amorphous SiO2/HfO2 with an oxide layer of 75% Mo and 25% Ge by ML-DFT-r2SCAN (remark: a learned potential made the glass; this method failed a lab check; the HfO2 is largely crystalline) -> threshold shift -0.20 V
Amm2 KNbO3(010) on I-42d ZnSnP2(110) by ML-r2SCAN+rVV10 (remark: this method failed a lab check) -> work of separation 1.0 J/m²
WNi2O6 [C2/c, no. 15] by ML-r2SCAN+U -> formation energy -1.4 eV/atom
Ca6ZnN2 [I4/mmm] by ML-r2SCAN+rVV10 -> plasma frequency 2.4 eV
BaxCa1−xZrO3 (x = 0.5)/K0.5Ag0.5Ta0.5Nb0.5O3, (001) orientation, at the in-plane lattice constant of BaSnO3 by an ML model of a dielectric-dependent hybrid+SOC (remark: this method failed a lab check) -> electron barrier from the first layer into the second -1.8 eV
amorphous Al14Se86 by ML-r2SCAN with HSE06's shift (remark: a learned potential made the glass; this method failed a lab check) -> estimated Tauc gap 1.4 eV
F-43m ScAuSn(100) on P-3m1 SnS2(0001) by ML-r2SCAN+rVV10 with HSE06 band edges -> valence offset (film less substrate) 2.0 eV
Sr6AlSi2 [C2/m] by ML-DFT-r2SCAN -> estimated band gap 0.0 eV
La7Ge2Sb2Os2Pd [P3] by ML-DFT-r2SCAN -> phonon-limited resistivity at 300 K 215 μΩ cm
GeC [R3m], Ga on Ge's site by an ML model of the study of a defect (r2SCAN, against HSE06's band edges) (remark: further charges may be stable) -> defect's formation energy in mid-gap, under the growth that favours it 0.6 eV
InAuTi2 [Pmmn, no. 59] by ML-DFT-PBEsol -> phonon-limited resistivity at 300 K 61 μΩ cm
Ba3Nb2O8(0001) (R-3m)/MgGeAs2(001) (I-42d) interface by ML-r2SCAN+rVV10 with HSE06 band edges -> valence offset (film less substrate) -3.0 eV